Aluminum incorporated on the zinc sublattice in orthorhombic MgZn₃O₄ (Pmn2₁, #31) (in the growth that favours it most) was studied in ML-r2SCAN with HSE06 band edges (remark: further charges may be stable), where its formation energy for EF in the middle of the band gap equals -1.00 eV.

Within ML-r2SCAN with hybrid band edges, GaN covered by Hf₀.₇Ga₀.₃O₁.₃₅N₀.₃₄ (remark: a learned potential made the glass; this method failed a lab check) is found to have a barrier height for electrons going from GaN to Hf₀.₇Ga₀.₃O₁.₃₅N₀.₃₄ of 1.29 eV.

Within ML-DFT-r2SCAN, crystalline Zr₃TiC₄ deposited on Al₂O₃, interfacial oxygen 2 nm⁻² (remark: a learned potential made the glass) is found to have a work of separation W_sep without relaxation of 3.27 J m⁻².

Within ML-r2SCAN+rVV10, cubic ZnS(111)A on a CaZrO₃(001) substrate (remark: this method failed a lab check) is found to have a W_sep of 1.28 J m⁻².